Surrogate-model predictions

Compound, Space group, System, Functional, Remark, Result
monoclinic ZrO2, P21/c, Mo on Zr's site next to Ni on Zr's site, ML-predicted hybrid DFT (HSE06), shallow levels aren't counted, E(−/2−) - E_VBM 3.68 eV
theta-aluminum oxide, -, substitutional In on the Al site adjacent to Fe in an interstitial position, surrogate hybrid DFT (HSE06), shallow levels aren't counted, E(+/0) - E_VBM 4.26 eV